Learned estimates of DFT results for possibly hypothetical materials (not first-principles results).

Q: What does ML-RPBE give for the (11-20) surface plane of trigonal CoCuRu in No. 156?
A: The adsorption energy of OH by RPBE is -0.3 eV.

Q: What does ML-DFT-r2SCAN give for the (10-11) surface plane of rhombohedral C3O2Zr4 in No. 166?
A: The adsorption energy of O by r2SCAN is -0.9 eV.